ML estimates for known or invented materials (not simulated directly):

ML-r2SCAN meta-GGA gives Bi$_3$SbAu$_2$S$_7$ [P6$_3$/mmc] a hole effective mass m$_p$* of 0.97 mₑ.